{"formula": "KNbO3(010) [Amm2] covered by SrGd2O4(001) [Pnma]", "xc": "ML-r2SCAN+rVV10 with HSE06 band edges", "remark": "4f levels left out", "valence offset (film less substrate) [eV]": 0.73}
{"formula": "CoSb3(110) [Im-3] on CaP(10-10) [P-62m]", "xc": "ML-r2SCAN+rVV10", "remark": "this method failed a lab check", "work of separation [J/m²]": 1.59}
{"formula": "GaIrTi4", "sg": "C2/m", "xc": "ML-r2SCAN meta-GGA", "shear modulus [GPa]": 77}
{"formula": "InEu15Br48", "sg": "Cm", "case": "(31-1) surface", "xc": "ML-r2SCAN+rVV10", "surface energy [J/m²]": 0.25}
{"formula": "Zn2Au6Mg", "sg": "P-3m1", "case": "(10-10) facet", "xc": "ML-r2SCAN meta-GGA", "surface energy [J/m²]": 0.91}
{"formula": "amorphous Si48Mg24Al18Na10 oxide", "xc": "ML-r2SCAN meta-GGA", "remark": "a learned potential made the glass", "static dielectric constant": 6.32}
{"formula": "CoZnK2F6", "sg": "P21/c", "xc": "ML-HSE06 hybrid DFT", "predicted band gap [eV]": 5.07}
{"formula": "ordered Hg0.25Cd0.75Se", "sg": "Pmn21", "case": "Se_Hg center, at the chemical potential limit most favorable to the defect", "xc": "ML-r2SCAN+rVV10 with HSE06 band edges", "remark": "further charges may be stable", "formation energy with Fermi level in mid gap [eV]": 1.37}
{"formula": "Nb7Co7TePdPt7Rh7", "sg": "C2", "xc": "ML-r2SCAN meta-GGA", "formation energy [eV per atom]": -0.46}
{"formula": "Al2O3(0001) [R-3c] on LuN(100) [Fm-3m]", "xc": "ML-r2SCAN+rVV10", "remark": "this method failed a lab check", "work of separation [J/m²]": 1.96}
{"formula": "Na6Ca2BeF12", "sg": "P213", "xc": "ML-r2SCAN+rVV10", "predicted band gap [eV]": 7.09}
{"formula": "InMgAuTe3", "sg": "C2", "xc": "ML-r2SCAN+rVV10", "shear modulus [GPa]": 12.5}
{"formula": "Ce8Zn2Ni8Te2Ru", "sg": "P4/mmm", "xc": "ML-r2SCAN meta-GGA", "phonon-limited resistivity at 300 K [μΩ cm]": 100}
{"formula": "lanthanum oxide hydroxide", "sg": "Pmn21", "case": "(110) facet", "xc": "ML-r2SCAN meta-GGA", "surface energy [J/m²]": 0.65}
{"formula": "Ru2KRb3O8", "sg": "P-3m1", "xc": "ML-r2SCAN+U, with HSE06's ε∞", "static dielectric constant": 9.0}
{"formula": "amorphous Te45Si34Sb21 oxide", "xc": "ML-r2SCAN with HSE06's shift", "remark": "a learned potential made the glass; this method failed a lab check", "predicted Tauc gap [eV]": 3.71}